Predictions of a model fitted to DFT.

Calculations on amorphous SiO2/HfO2 with an oxide layer of 50% Be and 50% Sr, at 10.9×10¹⁴ cations/cm² with ML-r²SCAN (remark: a learned potential made the glass; this method failed a lab check; the HfO2 is largely crystalline) yield a threshold voltage shift of -0.661 V.
With ML-r2SCAN+rVV10, we obtain for a-Se0.55Te0.36Sb0.09 (remark: a learned potential made the glass) a gravimetric density of 5.13 g cm⁻³.
Calculations on RbCd4SbP2 (R-3c) with ML-HSE06 yield a predicted VBM–CBM gap of 0.43 eV.
With ML-r²SCAN, we obtain for crystalline Ir3Ni on amorphous ZrO2 (remark: a learned potential made the glass) a work of adhesion Wad for rigid separation of 1.50 J/m².